According to ML-DFT (r2SCAN), silver containing dissolved yttrium at 550 kelvin has a free energy of segregation to grain boundaries of -0.42 eV.
At the ML-r2SCAN+U and HSE06 level, CsNiCl3 (space group P63/mmc) shows a static permittivity of 6.11.
According to ML-hybrid DFT (HSE06), the (100) cubic ordered Zn<sub>0.25</sub>Cd<sub>0.75</sub>Se surface (space group #215) (from the bulk band edges) has an ionization energy of 5.92 eV.
According to ML-r2SCAN+rVV10, the (10-1) surface of Nb2VS4 (space group C2/m) has a work function of 4.59 eV.
According to an ML model of a learned potential, amorphous Si66Mg18Sr16 oxynitride with 34% N has a density of 3.05 g/cm³.
At the ML-DFT (r2SCAN) level, amorphous Ni–Hf–Ge (17 at.% Ni, 16 at.% Hf and 67 at.% Ge) (remark: a learned potential made the glass) shows a density of 8.19 g/cm³.
At the ML-DFT (r2SCAN) level, Ta2Te5 (space group C2/m) shows an energy of formation of -0.36 eV/atom.
At the ML-r2SCAN+rVV10 level, the (021) monoclinic LiYb<sub>3</sub>Ti<sub>4</sub>O<sub>12</sub> surface (space group #8) shows a surface energy of 1.45 J/m2.
At the ML-hybrid DFT (HSE06) level, trigonal RbNaPuCl<sub>6</sub> (space group #163) shows an estimated band gap of 2.84 eV.
According to ML-r2SCAN+rVV10, amorphous Zr69Y20C7Si4 oxide (remark: a learned potential made the glass) has a density of 5.23 g/cm³.
According to ML-HSE06 with spin–orbit coupling, the InGaSb (43.75% In)–In<sub>0.25</sub>Al<sub>0.75</sub>As<sub>0.4375</sub>Sb<sub>0.5625</sub> heterointerface on InAs(001) (remark: this method failed a lab check) has a hole barrier from the first layer into the second of 0.70 eV.
According to ML-r2SCAN+rVV10 with HSE06 band edges, trigonal BaZnO<sub>2</sub> (01-12) on top of tetragonal ZnGeP<sub>2</sub> (110) has a valence offset (film less substrate) of -1.95 eV.
At the ML-DFT (r2SCAN) level, amorphous Ge–P–Se–S (28 at.% Ge, 34 at.% P, 13 at.% Se and 25 at.% S) (remark: a learned potential made the glass) shows a static dielectric constant of 11.7.
At the ML-DFT (r2SCAN) level, rhombohedral La<sub>2</sub>ZnSn<sub>3</sub> (space group #161) shows a plasma frequency of 1.14 eV.
At the ML-r2SCAN with HSE06 band edges level, a calcium-on-silicon antisite defect in orthorhombic Ca<sub>2</sub>SiO<sub>4</sub> (C2S) (space group #36) (optimal growth conditions for forming the defect) (remark: further charges may be stable) shows a formation energy with Fermi level in mid gap of 0.65 eV.
At the ML-DFT (r2SCAN) level, Hf<sub>5</sub>Si<sub>3</sub> on Si (100), with interfacial Cl shows an interface energy of 0.77 J/m².
At the ML-DFT (r2SCAN) level, the (001) monoclinic La<sub>4</sub>NiPt surface (space group #11) shows a surface energy of 0.73 J/m2.
According to ML-r2SCAN+rVV10 with HSE06 band edges, cubic CdS (110) contacted by tetragonal Nb<sub>5</sub>Te<sub>4</sub> (100) (remark: this method failed a lab check) has an electron barrier of 0.08 eV.
At the ML-HSE06 with spin–orbit coupling level, the InAs–In<sub>0.625</sub>Al<sub>0.375</sub>As<sub>0.5</sub>Sb<sub>0.5</sub> heterointerface on GaAs<sub>0.9375</sub>P<sub>0.0625</sub>(001) (remark: this method failed a lab check) shows a hole barrier from the first layer into the second of -0.36 eV.
At the ML-hybrid DFT (HSE06) level, substitutional bromine on the sulfur site in cubic BiRhS (space group #198) (remark: further charges may be stable) shows a transition level above valence band (0/-1) of 1.08 eV.
According to ML-DFT (r2SCAN), Ca2NiZn7 (space group P-4m2) has an estimated band gap of 0.00 eV.
At the ML-DFT (r2SCAN) level, monoclinic Li<sub>8</sub>Mg<sub>3</sub>Ca<sub>3</sub>Si<sub>4</sub>N<sub>12</sub> (space group #3) shows an electronic permittivity by r2SCAN of 4.43.
At the ML-DFT (r2SCAN) level, cubic IrPt (space group #221) shows a plasma frequency of 8.69 eV.
According to ML-r2SCAN+rVV10 with HSE06 band edges, I4/mmm Ba2HfS4(001) on R-3m CaUO4(01-12) has a valence offset (film less substrate) of 1.91 eV.